{"compound": "Na₄SrSb₂", "space_group": "No. 166", "method": "ML-r²SCAN+rVV10", "bulk modulus [GPa]": 26.0}